# Values estimated by a neural network (not first-principles results)

As3 Mg2 P1 Sn2 (C2), point defect Va(P); ML-r2SCAN with HSE06 band edges (remark: further charges may be stable); (+/0) thermodynamic transition level above the valence band edge 0.6 eV
barium hafnium nitride (BaHfN2) (P4/nmm), point defect N(i); ML-hybrid DFT (HSE06) (remark: further charges may be stable); (+/0) thermodynamic transition level above the valence band edge 1.1 eV
C5H6O7U (P21), C vacancy; ML-r2SCAN+rVV10 with HSE06 band edges (remark: further charges may be stable); (+/0) thermodynamic transition level above the valence band edge 1.0 eV
beryllium zinc telluride (Be2ZnTe3) (Cc), point defect Te(Be); ML-hybrid DFT (HSE06) (remark: further charges may be stable); (+/0) thermodynamic transition level above the valence band edge 0.6 eV